Estimates, from a fitted model

# ML-estimated energy of formation [eV/at.]; ML-estimated volume per atom [Å³]; ML-estimated highest phonon frequency ω_max [cm⁻¹]; ML-estimated Debye temperature [K]
La2SiCO7 = -3.19 12.8 1426 440
PbI2O6 = -0.62 16.3 756 200
Na5In3F14 = -2.90 13.1 539 330
Pr2Ge2S7 = -1.37 24 432 270
Cs6DyHg3Cl15 = -1.84 34 316 120
Te3O8 (Amm2) = -1.02 13.4 863 340
LaMn3 = -0.08 19.0 248 260
SrZn2F6 = -3.17 13.8 488 350
CeZr2O6 = -3.73 12.5 711 490
Ga16Ni7Dy6 = -0.65 16.7 260 330
CaCrTeO6 = -2.10 12.4 734 460
N3SeO4Cl5 = -0.13 20 1393 170
Nb2Pd = -0.19 16.7 259 310
Br4Te = -0.39 35 226 110
La5Sn3 = -0.79 33 148 200
HfMoO4 = -2.89 11.5 769 490